Predictions of a model fitted to DFT for known or invented materials:

When PtInSi$_2$ in #10 is calculated with ML-r²SCAN, the plasma energy is 5.13 eV. When MnAgCu$_2$ in #123 is calculated with ML-r²SCAN, the plasma energy is 6.46 eV. We ran ML-r²SCAN on Fe$_{14}$Pd$_{17}$Pt$_5$ in #165 and found that its plasma energy is 4.57 eV. When V19Ni2Sb3P6 in Amm2 is calculated with ML-r²SCAN, the plasma energy is 1.44 eV.